| compound | symmetry | case | functional | remark | result |
|---|---|---|---|---|---|
| CoSi(111) grown on TeO2(100) | - | - | ML-r2SCAN+rVV10 | this method failed a lab check | W_sep 1.93 J/m2 |
| amorphous Si60B32Zn8 oxide | - | - | ML-r2SCAN+rVV10 | a learned potential made the glass | ΔE_form -2.75 eV atom⁻¹ |
| CeTiTl2AgF11 | P21/c | - | ML-DFT-r2SCAN | - | static relative permittivity 15.5 |
| NaPaOSe2 | Cmcm | - | ML-r2SCAN+U and HSE06 | - | static relative permittivity 20.6 |
| non-crystalline SnO2–Ga2O3–P2O5 (60.1 mol% SnO2, 24.5 mol% Ga2O3, 15.4 mol% P2O5) | - | - | ML-r2SCAN+rVV10 | a learned potential made the glass | ΔE_form -1.99 eV atom⁻¹ |
| Y2BiTe3 | P-4m2 | - | ML-r2SCAN+rVV10 | - | estimated energy gap 0.00 eV |
| a-Sr62Si21B17 | - | - | ML-DFT-r2SCAN | a learned potential made the glass | ΔE_form -0.19 eV atom⁻¹ |
| FePt(001)/CaCN2(01-12) interface | - | - | ML-r2SCAN+rVV10 with HSE06 band edges | this method failed a lab check | E_c − E_F at the interface 2.07 eV |
| Zn3Ga2At12 | P-3m1 | - | ML-HSE06, on the structure from r2SCAN+rVV10 | - | high-frequency dielectric constant (HSE06) 5.59 |
| NaIn(PO4)F | C2/c | - | ML-DFT-r2SCAN | - | m_e* 0.48 m0 |
| Tb2Sc6PaSe10 | C2/m | - | ML-DFT-HSE06 | 4f levels left out | estimated energy gap 0.00 eV |
| Ti5Nb3InN7 | P4/mmm | - | ML-DFT-r2SCAN | - | elastic shear modulus 110 GPa |
| Pt2Te3/Si(111) metal-semiconductor junction | - | - | ML-r2SCAN with HSE06 band edges | this method failed a lab check | E_c − E_F at the interface 0.67 eV |
| CsMgWN3(010) surface | Cmcm | - | ML-r2SCAN+rVV10 | - | ionization potential (IP) 2.28 eV |
| non-crystalline SiO2-Al2O3-B2O3 (molar ratio 91.3:4.3:4.3) | - | - | ML-r2SCAN+rVV10 | a learned potential made the glass | tensile modulus 65 GPa |
| Ca6MgO7 | R-3m | - | ML-DFT-r2SCAN | - | elastic shear modulus 83 GPa |
| Rb2KSbF6 | Fm-3m | - | ML-DFT-r2SCAN | - | hole mass 4.1 m0 |
| Rb2SnTe4 | Pnma | - | ML-DFT-r2SCAN | - | elastic shear modulus 7.8 GPa |
| ZnGeSb2 | I-42d | Zn migration by the vacancy mechanism, charge: 2, path: the easiest | ML-HSE06 on a learned potential's paths | - | migration energy 1.40 eV |
| cubic ZnS(110) on a NaInS2(10-14) substrate | - | - | ML-r2SCAN+rVV10 with HSE06 band edges | - | valence-band offset (ZnS minus NaInS2) 0.58 eV |
| Cu(100)/SiO2(100) (P41212) interface, fit 4 | - | - | ML-r2SCAN+rVV10 with HSE06 band edges | this method failed a lab check | E_c − E_F at the interface 3.59 eV |
| AlAs1−xPx (x = 0.5625)/InxGa1−xP (x = 0.875) interface on AlAs(001) | - | - | ML-HSE06+SOC | this method failed a lab check | conduction-band offset (In0.875Ga0.125P minus AlAs0.4375P0.5625) -0.02 eV |
| Mo2C(110) (ζ-Fe2N structure)–Ru(0001) interface | - | - | ML-r2SCAN+rVV10 | this method failed a lab check | W_sep 4.70 J/m2 |
| Ba24Mn7AlO40 | I-4m2 | (001) surface | ML-RPBE | - | RPBE-calculated adsorption energy E_ads for CO -0.68 eV |
| PbTiO3/KTaxNb1−xO3 (x = 0.25) interface on Sr0.5Pb0.5HfO3(001) | - | - | an ML model of a dielectric-dependent hybrid+SOC | this method failed a lab check | conduction-band offset (KTa0.25Nb0.75O3 minus PbTiO3) -0.29 eV |
| non-crystalline B0.54Zr0.46O0.78N0.64 | - | - | ML-r2SCAN+rVV10 | a learned potential made the glass | density 4.10 g cm⁻³ |
| Sm3MnGa7CuNi4(11-20) surface | R-3m | - | ML-DFT-r2SCAN | - | electron work function 3.98 eV |
| Zr3W2AlC4 | P63/mmc | (10-10) surface | ML-DFT-r2SCAN | - | surface energy γ 2.20 J/m2 |
| Sr10Be5Sb6P4 | Cmc21 | (130) surface | ML-DFT-r2SCAN | - | ionization potential (IP) 3.44 eV |
| Ca3MgTeS3 | F-43m | Ca and Te on each other's sites, charge: 0 | ML-r2SCAN+rVV10 | - | formation energy of a close antisite pair 6.47 eV |
| ZrC(001) (rock salt structure)–Zn(0001) interface | - | - | ML-r2SCAN+rVV10 | this method failed a lab check | W_sep 1.71 J/m2 |
| TiH2/H-terminated diamond(111) metal-semiconductor junction | - | - | ML-r2SCAN with HSE06 band edges | this method failed a lab check | E_c − E_F at the interface 4.75 eV |